Estimated by a model fitted to DFT

When a film of TaSi2(10-11) on BP(110) is calculated with ML-r2SCAN+rVV10 (remark: this method failed a lab check: work of separation), the ideal work of separation is 2.35 J/m². We ran ML-r2SCAN+rVV10 on a film of CoGa3(111) on Mo(111) and found that its ideal work of separation is 3.86 J/m². We ran ML-r2SCAN+rVV10 on Pt(111) on Cu2O(111) (cuprite structure) (remark: this method failed a lab check: a work of adhesion's change between two substrates) and found that its ideal work of separation is 2.32 J/m². When a film of Hf3AlN(001) on BeF2(10-11) is calculated with ML-r2SCAN+rVV10 (remark: this method failed a lab check: work of separation), the ideal work of separation is 1.14 J/m². We ran ML-r2SCAN+rVV10 on R-3c Ti2O3(0001) on P42/mnm TaO2(100) and found that its ideal work of separation is 2 J/m². When a film of CuAu(110) on VB2(10-12) is calculated with ML-r2SCAN+rVV10, the ideal work of separation is 3.32 J/m². We ran ML-r2SCAN+rVV10 on a film of Zn(0001) on Li2Se(111) (remark: this method failed a lab check: work of separation) and found that its ideal work of separation is 0.45 J/m². When a film of Mo3Ga(111) on Ca3GeO(110) is calculated with ML-r2SCAN+rVV10 (remark: this method failed a lab check: work of separation), the ideal work of separation is 2.12 J/m². When a film of TiRu(100) on Ti2AlN(0001) is calculated with ML-r2SCAN+rVV10, the ideal work of separation is 5.35 J/m². When a film of PbTi3O7(100) on Ca2Nb2O7(110) is calculated with ML-r2SCAN+rVV10, the ideal work of separation is 1.05 J/m². When a film of FeAl6(111) on Na2Se(111) is calculated with ML-r2SCAN+rVV10 (remark: this method failed a lab check: work of separation), the ideal work of separation is 0.46 J/m². We ran ML-r2SCAN+rVV10 on a film of SrMg(111) on B13C2(0001) and found that its ideal work of separation is 3.73 J/m². When a film of PtSb(10-10) on HfN(100) is calculated with ML-r2SCAN+rVV10, the ideal work of separation is 1.59 J/m². When a film of TiRu(110) on TiTc(111) is calculated with ML-r2SCAN+rVV10, the ideal work of separation is 4.47 J/m². We ran ML-r2SCAN+rVV10 on a film of HfTe3(001) on LaCuOSe(102) (remark: this method failed a lab check: work of separation) and found that its ideal work of separation is 0.58 J/m². We ran ML-r2SCAN+rVV10 on P63/mcm Y5Ge3(0001) on P63/mmc WSe2(0001) (remark: this method failed a lab check: work of separation) and found that its ideal work of separation is 1.09 J/m².